ML estimates for real and hypothetical materials (not simulated directly).

With ML-r²SCAN with HSE06's shift, we obtain for amorphous Al$_{0.87}$Hf$_{0.13}$O$_{1.57}$ (remark: a learned potential made the glass; this method failed a lab check) a predicted Tauc gap of 5.94 eV.

With ML-HSE, we obtain for MgSr$_2$B$_6$O$_{12}$ (P-1) a predicted energy band gap of 7.02 eV.

With ML-r²SCAN+rVV10, we obtain for P6/mmm YGa2(10-11) on P-4m2 AlInP2(100) [zincblende (110)] (remark: this method failed a lab check) a work of separation of 1.52 J/m^2.

With ML-r²SCAN, we obtain for the (100) surface of RhP2 (Pa-3) an energy of adsorption of CO (r²SCAN meta-GGA) of -0.80 eV.

Calculations on RhBi$_2$S$_4$Br (C2/m) with ML-r²SCAN+rVV10 yield an effective mass of electrons of 0.42 m0.

Calculations on the junction between CaGe$_{0.5}$Sn$_{0.5}$O$_3$ and LaSc$_{0.5}$Al$_{0.5}$O$_3$, (001) orientation, at the in-plane lattice constant of La$_{0.5}$Y$_{0.5}$ScO$_3$ with an ML model of a dielectric-dependent hybrid with spin–orbit coupling (remark: this method failed a lab check) yield a valence band offset ΔE$_v$ (positive if lower in LaAl$_{0.5}$Sc$_{0.5}$O$_3$) of -0.47 eV.

Calculations on the (01-13) surface of LiInN (P-3m1) with ML-r²SCAN yield a surface energy per unit area of 0.89 J/m^2.

Calculations on the junction between Ge$_{0.625}$Si$_{0.375}$ and Al$_{0.5}$Ga$_{0.5}$As$_{0.375}$Sb$_{0.625}$, (001) orientation, at the in-plane lattice constant of In$_{0.6875}$Al$_{0.3125}$P with ML-HSE06 with spin–orbit coupling (remark: this method failed a lab check) yield a conduction band offset ΔE$_c$ (positive if lower in Si$_{0.375}$Ge$_{0.625}$) of 0.51 eV.